# Properties predicted by machine learning for known or invented materials (not calculations)

When Nb7Sn4Te4 (Immm) is calculated with ML-DFT-r2SCAN (remark: without LO-TO splitting), the maximum zone-center phonon frequency (no LO-TO splitting) is 250 cm-1.
When Ag2BeSnSe4 (I-42m) is calculated with ML-r²SCAN+rVV10 (remark: without LO-TO splitting), the maximum zone-center phonon frequency (no LO-TO splitting) is 491 cm-1.
We ran ML-DFT-r2SCAN on Ba3MoO6 (R-3) (remark: without LO-TO splitting) and found that its maximum zone-center phonon frequency (no LO-TO splitting) is 738 cm-1.
When CrCo(PO4)2 (P21/m) is calculated with ML-r²SCAN+U (remark: without LO-TO splitting), the maximum zone-center phonon frequency (no LO-TO splitting) is 1180 cm-1.
We ran ML-DFT-r2SCAN on CaLa2P2Sb4Zn (P-1) (remark: without LO-TO splitting) and found that its maximum zone-center phonon frequency (no LO-TO splitting) is 343 cm-1.
When AgAlO8Si3 (P1) is calculated with ML-DFT-r2SCAN (remark: without LO-TO splitting), the maximum zone-center phonon frequency (no LO-TO splitting) is 1166 cm-1.
We ran ML-r²SCAN+rVV10 on C12H16Br2N2Sr2O7S2 (C2) (remark: without LO-TO splitting) and found that its maximum zone-center phonon frequency (no LO-TO splitting) is 3653 cm-1.
When FeO6SbZn2 (R3) is calculated with ML-r²SCAN+U (remark: without LO-TO splitting), the maximum zone-center phonon frequency (no LO-TO splitting) is 710 cm-1.